Estimates, from a fitted model

For each compound: ML-estimated forbidden gap [electron-volts]; ML-estimated formation enthalpy [eV per atom]; ML-estimated volume per atom [Å³]; ML-estimated Debye temperature [K]; ML-estimated thermal conductivity k [W/(m K)]
As₀.₁P₀.₉, 0.39 -0.04 19.95 303 9
Zn₀.₉Ga₀.₁O, 3.35 -1.8 12.04 431 15
AlZn₂GaO₅, 4.30 -2.4 10.72 530 11
K₀.₀₉₉₅Ag₁.₈₉₀₅O, 1.54 -0.21 16.77 171 1.1
MoS0.3Se1.7, 1.61 -0.8 19.81 260 22
Cs₂KGaCl₆, 5.37 -2.0 30.8 169 0.62
Sn₀.₄₆Cr₀.₅₄O₂, 1.50 -2.0 10.72 576 8
LaBiO₃, 2.70 -2.5 16.50 264 1.4